ZrPd9Te2 (P4/mmm), (102) surface
functional: ML-r²SCAN
WF: 4.6 eV

(110) RuCu4In surface (F-43m, #216)
functional: ML-GGA-PBEsol
WF: 4.6 eV